A fitted model's guesses for real and hypothetical materials (not first-principles results):

ML-r²SCAN gives Gd2 Ir1 O6 in P2_12_12_1, No. 19 an electronic permittivity by r2SCAN of 6.42.

ML-r²SCAN+rVV10 gives Al3Sc(111) on B-ended AlB2(0001) (aluminium diboride structure) (remark: this method failed a lab check) a work of separation of 2.91 J/m².

ML-r²SCAN+rVV10 with HSE06 band edges gives Sb2O3 (100) covered by Cu (001) an electron barrier of 1.06 eV.

an ML model of a dielectric-dependent hybrid + spin-orbit coupling predicts that the SrZrO3/PbHfO3 heterojunction, pseudomorphic on CaZr0.5Ge0.5O3(001) (remark: this method failed a lab check) has a hole barrier from the first layer into the second of -1.24 eV.

ML-r²SCAN+rVV10 predicts that the (111) Cs1 Li1 S3 Zr1 surface in Cmcm, No. 63 has an ionization potential of 4.95 eV.

ML-r²SCAN gives a neutral Ni monovacancy in Ir4 Ni3 in P-1, No. 2 (Ni-rich limit) a formation energy of 1.52 eV.

ML-r²SCAN predicts that a neutral Ca monovacancy in Ca6 Cu2 Si9 in Fmmm, No. 69 (Ca-rich limit) has a formation energy of 3.10 eV.

ML-r²SCAN predicts that Mg1 O8 Ta2 Ti1 in P2, No. 3 has a bulk modulus of 177 GPa.

ML-r²SCAN gives CaCuO2I in Cmcm a hole mass of 0.90 m_e.

ML-r²SCAN with HSE06 band edges gives a S self-interstitial in Nd2 S4 Zn1 in I-4, No. 82 (remark: further charges may be stable; 4f levels left out) a transition level above valence band (+1/0) of 0.58 eV.

ML-r²SCAN and r²SCAN+rVV10 predicts that Ge1 K1 La1 S4 in P2_1, No. 4 has a static dielectric constant of 10.2.

ML-r²SCAN with HSE06 band edges gives a substitutional Ti impurity at the In site in Ca1 F5 In1 in C2/c, No. 15 (remark: further charges may be stable) a transition level above valence band (+1/0) of 4.80 eV.

ML-HSE predicts that a substitutional Si impurity at the B site in dolomite-type MgSn(BO3)2 (remark: further charges may be stable) has a transition level above valence band (+1/0) of 4.64 eV.

ML-revTPSS predicts that Ga11 Y1 in I4_1/amd, No. 141 has a formation energy of -0.11 eV/atom.

ML-r²SCAN gives amorphous B19Ag15S66 (remark: a learned potential made the glass) a static dielectric constant of 10.1.

ML-HSE06 + spin-orbit coupling gives the Si0.71875Ge0.25Sn0.03125/Ge0.5Si0.5 heterojunction, pseudomorphic on Si0.25Ge0.75(001) (remark: this method failed a lab check) a hole barrier from the first layer into the second of -0.09 eV.

ML-r²SCAN gives As4 Ir1 Rh3 Zr8 in P4/mmm, No. 123 a formation energy of -1.01 eV/atom.

ML-r²SCAN+rVV10 gives Ca2N/WSi2N4 monolayer a unrelaxed work of separation of 0.77 J/m².

ML-r²SCAN gives the (10-2) Hf2 N3 Pd1 surface in P2_1/m, No. 11 a work function of 4.57 eV.

ML-GW (G0W0@r²SCAN) gives Bi2 Na2 O10 Ti3 in I4/mmm, No. 139 a predicted band gap of 3.53 eV.

ML-r²SCAN+rVV10 predicts that Zr-ended CaZrO3 (010) covered by Cd (0001) (remark: this method failed a lab check) has a work of separation of 0.68 J/m².

ML-r²SCAN with HSE06 band edges predicts that RuB2/GaAs (001) (remark: this method failed a lab check) has an electron barrier of 0.60 eV.

ML-r²SCAN+rVV10 predicts that amorphous Si0.49Al0.41B0.1O1.062N0.455 (remark: a learned potential made the glass) has a formation energy of -2.38 eV/atom.

ML-r²SCAN with HSE06 band edges gives an O self-interstitial in BaSnO3 (barium tin oxide) in R3c, No. 161 (defect formation energy minimized over growth conditions) (remark: further charges may be stable) a formation energy with Fermi level in mid gap of 2.99 eV.

ML-r²SCAN gives Ag1 Ca3 Cu6 Pd15 in P1, No. 1 a plasma frequency of 3.17 eV.

ML-r²SCAN+rVV10 gives a neutral S vacancy in CaY2S4 in Cmcm (S-rich) a formation energy of 4.21 eV.

ML-HSE06 + spin-orbit coupling gives the InP0.9375As0.0625/Hg0.0625Zn0.375Mg0.5625Se0.8125Te0.1875 heterojunction, pseudomorphic on InAs(001) (remark: this method failed a lab check) an electron barrier from the first layer into the second of 0.56 eV.

ML-r²SCAN with HSE06 band edges gives Pd3P/diamond (110) (remark: this method failed a lab check) an electron barrier of 4.11 eV.

ML-r²SCAN+rVV10 predicts that amorphous Y63Ba37 oxide (remark: a learned potential made the glass) has a formation energy of -3.48 eV/atom.

ML-r²SCAN gives an Al3Ru electrode on a-HfSiO4, with 2 O/nm² at the interface (remark: a learned potential made the glass; this method failed a lab check) an effective work function of 4.06 eV.

ML-r²SCAN with HSE06 band edges predicts that TaPd3/O-terminated diamond (111) (remark: this method failed a lab check) has an electron barrier of 3.37 eV.

ML-r²SCAN+rVV10 with HSE06 band edges gives the Fm-3m Ca (111)/Fm-3m PbSe (100) interface (remark: this method failed a lab check) an electron barrier of -0.26 eV.